Estimated by a model fitted to DFT

Q: What does estimated HSE06 give for the tin-hafnium pair (SnAl–HfAl) in α-Al2O3 in R-3c, #167 (remark: shallow levels aren't counted)?
A: The (2-/1-) CTL above the VBM is 7.46 eV.

Task: estimate the ML-estimated HSE06 result for the sodium-sulfur pair (Na_i–S_O) in monoclinic HfO2 in P2_1/c, #14 (remark: shallow levels aren't counted).
Answer: (1-/0) CTL above the VBM 5.34 eV

Task: estimate the estimated HSE06 result for the sodium-iron pair (NaGa–FeGa) in hexagonal GaN (remark: shallow levels aren't counted).
Answer: (0/1+) CTL above the VBM 0.18 eV